# Values estimated by a neural network for known or invented materials (not first-principles results)

[ML-r²SCAN] Ta2MoMn3 [P4/mmm]: elastic constant (C13) = 150 GPa
[ML-r2SCAN+rVV10] C8H9F8Br4NiBi [P4/nmm]: elastic constant (C13) = 12 GPa